Q: What does ML-HSE06 give for LuSiS<sub>3</sub> [#2]?
A: The estimated band gap is 2.74 eV.

Q: What does ML-r2SCAN give for the (11-20) hexagonal CeRu3Pt2 surface [P6/mmm]?
A: The surface energy is 1.93 J/m².

Q: What does ML-r²SCAN+rVV10 with HSE06 band edges give for a F-43m YNiBi(110)/Fm-3m CrN(100) stack?
A: The valence offset (film less substrate) is 1.10 eV.

Task: estimate the ML-HSE06 result for Rb<sub>2</sub>VTeSe<sub>2</sub> [#12].
Answer: estimated band gap 1.86 eV

Q: What does an ML model of a learned potential give for amorphous germanium-silicon-selenium (44 at.% Ge, 23 at.% Si and 33 at.% Se)?
A: The density is 4.21 g/cm³.

Q: What does ML-r²SCAN+rVV10, without spin-orbit coupling, over all directions give for Be<sub>6</sub>AsP<sub>3</sub> [#156]?
A: The electron effective mass is 0.34 electron masses.

Task: estimate the ML-PBEsol result for RhPdPt<sub>6</sub> [#123].
Answer: shear modulus 81 GPa

Task: estimate the ML-r2SCAN result for a NbRh/InP(100) stack.
Answer: interface energy 0.01 J/m²

Task: estimate the ML-r2SCAN result for the neutral silicon vacancy (V<sub>Si</sub>) in BaAu<sub>4</sub>Al<sub>8</sub>Si [#139] (Si-rich).
Answer: formation energy 1.97 eV

Task: estimate the ML model of a dielectric-dependent hybrid + SOC result for the interface of β-Al<sub>0.25</sub>Ga<sub>1.75</sub>O<sub>3</sub> with β-In<sub>2</sub>O<sub>3</sub> (substrate: β-AlGaO<sub>3</sub>(−201)) (remark: this method failed a lab check).
Answer: hole barrier from the first layer into the second -0.73 eV

Q: What does ML-r²SCAN with HSE06 band edges give for beryllium substituting for zirconium (Be<sub>Zr</sub>) in zircon (ZrSiO<sub>4</sub>) (remark: further charges may be stable)?
A: The transition level above valence band (0/-1) is 1.44 eV.

Q: What does ML-DD-RSH-CAM give for the sulfur vacancy (V<sub>S</sub>) in CdIn<sub>4</sub>As<sub>4</sub>S [#160] (remark: further charges may be stable)?
A: The transition level above valence band (0/-1) is 0.76 eV.

Task: estimate the ML-r²SCAN+rVV10 result for Ca<sub>2</sub>CoO<sub>2</sub>Cl<sub>2</sub> in bilayer form (remark: this method failed a lab check).
Answer: work of separation 0.333 J/m²

Task: estimate the ML-r2SCAN result for the neutral antimony vacancy (V<sub>Sb</sub>) in SrCrSb<sub>3</sub> [#221] (Sb-rich).
Answer: formation energy 0.26 eV

Q: What does ML-r2SCAN give for amorphous SiO<sub>2</sub>/HfO<sub>2</sub> with a dipole layer of Cs oxide (3.6×10¹⁴ cations/cm²) (remark: a learned potential made the glass; this method failed a lab check; the HfO2 is largely crystalline)?
A: The threshold shift is -2.185 V.

Q: What does ML-r²SCAN+rVV10 give for the PdTe<sub>2</sub>/HfSe<sub>2</sub> monolayer junction?
A: The unrelaxed work of separation is 0.26 J/m².

Task: estimate the ML-r²SCAN+U result for FeCr(AsO<sub>4</sub>)<sub>2</sub> [#146].
Answer: electron effective mass 18.9 electron masses

Task: estimate the ML-r²SCAN+rVV10 result for Ga<sub>6</sub>Co<sub>4</sub>Ge<sub>5</sub>Se<sub>3</sub>S<sub>2</sub> [#2].
Answer: mean lattice thermal conductivity with one isotope of each element at 300 K by the Boltzmann equation in r2SCAN 8.7 W/(m K)

Task: estimate the ML-HSE06 result for Cs<sub>3</sub>RbTi<sub>4</sub>I<sub>4</sub>O<sub>24</sub> [#149] (remark: without LO-TO splitting).
Answer: highest zone-center phonon 858 cm⁻¹

Task: estimate the ML-RPBE result for TiNb<sub>2</sub>P(001) [#129].
Answer: adsorption energy of CO by RPBE -0.72 eV

Task: estimate the ML-r2SCAN result for LaY<sub>2</sub>Si<sub>4</sub>B<sub>6</sub>Ru<sub>2</sub>(110) [#70].
Answer: work function 4.01 eV

Task: estimate the ML-HSE06 result for Y<sub>12</sub>BiSe<sub>17</sub>S<sub>3</sub> [#1].
Answer: estimated band gap 0.65 eV

Q: What does ML-r²SCAN+rVV10 give for the (010) surface of CuBSe2 [Pna21]?
A: The ionization energy is 5.21 eV.

Task: estimate the ML-r2SCAN result for Ba<sub>2</sub>Pd<sub>2</sub>Sn [#15].
Answer: plasma frequency 2.15 eV

Q: What does ML-r²SCAN+rVV10 with HSE06 band edges give for P63/mmc Er(10-10) on P43212 Cu2S(100) (remark: this method failed a lab check; 4f levels left out)?
A: The electron barrier is 0.47 eV.

Task: estimate the ML-r²SCAN+rVV10 result for H<sub>4</sub>BaI<sub>6</sub>(11-20) [#167].
Answer: ionization energy 6.60 eV

Task: estimate the ML-r²SCAN+rVV10 result for the Co-terminated CoSi(111)–Cr(110) interface (remark: this method failed a lab check).
Answer: work of separation 4.06 J/m²

Task: estimate the ML-r²SCAN+rVV10 result for amorphous Ca-doped P<sub>2</sub>O<sub>5</sub> (4 cation % Ca) (remark: a learned potential made the glass).
Answer: density 2.57 g/cm³

Q: What does ML-HSE06 + SOC give for In0.375Al0.625P/In0.1875Al0.8125As0.9375P0.0625 on GaAs(001) (remark: this method failed a lab check)?
A: The hole barrier from the first layer into the second is -0.41 eV.

Q: What does ML-HSE06 give for SnSb<sub>12</sub>O<sub>20</sub> [#197]?
A: The estimated band gap is 3.20 eV.

Task: estimate the ML-r2SCAN result for SrSb<sub>2</sub>Te<sub>4</sub>(101) [#62].
Answer: ionization energy 4.97 eV

Q: What does ML-r2SCAN give for Ba<sub>2</sub>Cu<sub>2</sub>InF<sub>12</sub> [#2]?
A: The electron effective mass is 16.2 electron masses.